iron gallium telluride (FeGa2Te4) in I-4, tetragonal
functional: ML-r2SCAN+rVV10
maximum magnetic moment on an individual atom: 3.4 Bohr magnetons

InNiS2 in R-3m
functional: ML-r2SCAN
reflectivity at the dip: 26 %

strontium cobalt germanide (Sr3Co7Ge) in P-6m2, hexagonal
functional: ML-r2SCAN
interband ε2 averaged over 800–2500 nm: 27

TaZn4Sn5 in R-3
functional: ML-r2SCAN
plasmonic quality factor −ε1/ε2 at 633 nm: 0.3